Estimated by a model fitted to DFT

ML-predicted r2SCAN+rVV10 gives R-3m ScAlCO(01-12) on P42/mnm RuIn3(001) a work of separation of 0.96 J/m^2.